Estimates for ideal, clean interfaces

Q: What does estimated r2SCAN+rVV10 give for the hexagonal MgB2(10-11)/rutile-type IrO2(101) interface?
A: The interfacial work of separation is 3.7 J/m^2.

Task: estimate the estimated r2SCAN+rVV10 result for the rhombohedral BiI3(01-12)/cubic Cu3NbS4(110) interface.
Answer: interfacial work of separation 0.6 J/m^2

Task: estimate the estimated r2SCAN+rVV10 result for the face-centered cubic Pd(100)/rhombohedral KLaS2(10-14) interface (remark: this method failed a lab check: work of separation).
Answer: interfacial work of separation 1.5 J/m^2

Task: estimate the estimated r2SCAN+rVV10 result for the full-Heusler Co2FeSi(110)/cubic InSb(110) interface (remark: this method failed a lab check: work of separation).
Answer: interfacial work of separation 1.8 J/m^2

Task: estimate the estimated r2SCAN+rVV10 result for the tetragonal Zr3Te(110)/CrSi2-type TaGe2(10-10) interface.
Answer: interfacial work of separation 4.1 J/m^2

Q: What does estimated r2SCAN+rVV10 give for the orthorhombic Ti6Ge5(110)/cubic LaRu2(111) interface?
A: The interfacial work of separation is 3.1 J/m^2.

Q: What does estimated r2SCAN+rVV10 give for Rh(111)/ZrO2(110) (polar orthorhombic hafnia type) (remark: this method failed a lab check: a work of adhesion's change between two substrates)?
A: The interfacial work of separation is 1.8 J/m^2.

Q: What does estimated r2SCAN+rVV10 give for the cubic CoSi(111)/cubic TaC(100) interface?
A: The interfacial work of separation is 3.4 J/m^2.

Task: estimate the estimated r2SCAN+rVV10 result for F-43m InP(110) on F-43m NbFeSb(110).
Answer: interfacial work of separation 2.5 J/m^2

Task: estimate the estimated r2SCAN+rVV10 result for the cubic ScAs(100)/hexagonal MoN(10-10) interface.
Answer: interfacial work of separation 2 J/m^2

Q: What does estimated r2SCAN+rVV10 give for the hexagonal MoP(0001)/cubic Si(100) interface (remark: this method failed a lab check: work of separation)?
A: The interfacial work of separation is 4.3 J/m^2.

Task: estimate the estimated r2SCAN+rVV10 result for the cubic ZnAl2O4(100)/orthorhombic ZnSb(100) interface.
Answer: interfacial work of separation 1.2 J/m^2

Task: estimate the estimated r2SCAN+rVV10 result for the hexagonal Pt2B(10-10)/monoclinic Bi2O3(010) interface (remark: this method failed a lab check: work of separation).
Answer: interfacial work of separation 1 J/m^2

Q: What does estimated r2SCAN+rVV10 give for P4/mmm NbRu(101) on Pnma Sr2Si(010) (remark: this method failed a lab check: work of separation)?
A: The interfacial work of separation is 2.3 J/m^2.

Q: What does estimated r2SCAN+rVV10 give for Fddd TiSi2(111) on Pnma Ir3Si4(100)?
A: The interfacial work of separation is 3.1 J/m^2.

Task: estimate the estimated r2SCAN+rVV10 result for the rhombohedral BaGeF6(01-12)/cubic BaTe(100) interface.
Answer: interfacial work of separation 0.5 J/m^2